Predictions of a model fitted to DFT for real and hypothetical materials.

1. Ho3Rh2Si3 (space group Cmcm): ML-r2SCAN bulk elastic modulus 119 GPa